- Rb₃PS₄F₃ (space group C2/m): ML-r2SCAN+rVV10 average electron effective mass 2.9 m₀
- In₀.₂₅Al₀.₇₅P/Zn₀.₆₂₅Cd₀.₃₇₅Se₀.₃₇₅Te₀.₆₂₅ interface, coherently strained to (110)-oriented MgS₀.₉₃₇₅Te₀.₀₆₂₅: ML-HSE06+SOC (remark: this method failed a lab check) Ev(In₀.₂₅Al₀.₇₅P) - Ev(Zn₀.₆₂₅Cd₀.₃₇₅Se₀.₃₇₅Te₀.₆₂₅) -0.73 eV